a-Al2O3 with a largely disordered Au3Ca overlayer, interfacial oxygen 4.5 nm⁻²; ML-r²SCAN (remark: a learned potential made the glass); work of adhesion Wad for rigid separation 2.6 J/m²
In3Ti on amorphous HfO2 with 2 O/nm² between them; ML-r²SCAN (remark: a learned potential made the glass); work of adhesion Wad for rigid separation 2.0 J/m²
Zr3Pt on amorphous HfSiO4; ML-r²SCAN (remark: a learned potential made the glass); work of adhesion Wad for rigid separation 2.7 J/m²
Al3Ca on amorphous HfO2; ML-r²SCAN (remark: a learned potential made the glass); work of adhesion Wad for rigid separation 2.1 J/m²
a-ZrO2 with a crystalline TaTc overlayer; ML-r²SCAN (remark: a learned potential made the glass); work of adhesion Wad for rigid separation 3.3 J/m²
a-Al2O3 with an Al3Pt overlayer; ML-r²SCAN (remark: a learned potential made the glass); work of adhesion Wad for rigid separation 1.8 J/m²
a-ZrO2 with a crystalline TiC overlayer, interfacial oxygen 2 nm⁻²; ML-r²SCAN (remark: a learned potential made the glass); work of adhesion Wad for rigid separation 4.6 J/m²
crystalline TaLaC2 on amorphous HfO2; ML-r²SCAN (remark: a learned potential made the glass); work of adhesion Wad for rigid separation 2.3 J/m²
a-ZrO2 with a crystalline NbAlTi2 overlayer, interfacial oxygen 2 nm⁻²; ML-r²SCAN (remark: a learned potential made the glass); work of adhesion Wad for rigid separation 4.0 J/m²
largely disordered Pb on amorphous SiO2; ML-r²SCAN (remark: a learned potential made the glass); work of adhesion Wad for rigid separation 0.1 J/m²
a-SiO2 with a crystalline MoRu overlayer; ML-r²SCAN (remark: a learned potential made the glass); work of adhesion Wad for rigid separation 1.5 J/m²
a-HfSiO4 with a PdRu overlayer; ML-r²SCAN (remark: a learned potential made the glass); work of adhesion Wad for rigid separation 0.7 J/m²